A fitted model's guesses (not calculations):

Calculations on MnFeAlS4 in P4122, #91 with ML-r²SCAN and r²SCAN+rVV10 yield an electronic contribution to the dielectric constant of 9.3. With ML-r²SCAN+rVV10, we obtain for C6H4CuN4O2 in P212121, #19 a predicted VBM–CBM gap of 1.47 eV.